Estimates from a network trained on simulations for known or invented materials (not simulated directly):

| Compound | Space group | Theory | Result |
|---|---|---|---|
| Ba$_2$Ga$_3$NbO$_{15}$Ti$_3$ | P3c1, No. 158 | ML-r2SCAN | hole eff. mass 4.8 mₑ |
| ErNaSe$_2$ | R$\bar{3}$m, No. 166 | ML-r2SCAN | hole eff. mass 0.75 mₑ |
| Cs$_3$H$_4$K | Cmmm, No. 65 | ML-r2SCAN+rVV10 | hole eff. mass 0.82 mₑ |
| Mg2WMoO6 | P21/c | ML-r2SCAN+U | hole eff. mass 3.7 mₑ |
| AgClFFr | P6$_3$mc, No. 186 | ML-r2SCAN+rVV10 | hole eff. mass 3.19 mₑ |
| Er4HfMgS9 | I4/mmm | ML-r2SCAN+rVV10 | hole eff. mass 0.91 mₑ |
| CsF$_{12}$K$_3$Mn$_2$ | P$\bar{4}$m2, No. 115 | ML-r2SCAN+U | hole eff. mass 14.4 mₑ |
| BBaF$_{10}$P | P$\bar{6}$2m, No. 189 | ML-r2SCAN | hole eff. mass 17.7 mₑ |
| NiPb$_{15}$S$_{48}$ | P1, No. 1 | ML-HSE06 with spin-orbit coupling where it matters, averaged at 300 K, over all directions | average hole effective mass (HSE06) 1.89 mₑ |
| Sr2MgWO6 | P21/c | ML-r2SCAN+rVV10 | hole eff. mass 3.3 mₑ |
| C$_{12}$H$_{13}$CuNO$_3$ | P$\bar{1}$, No. 2 | ML-r2SCAN+rVV10 | hole eff. mass 15.9 mₑ |
| AlBa$_2$O$_8$Ru | P1, No. 1 | ML-r2SCAN | hole eff. mass 11.1 mₑ |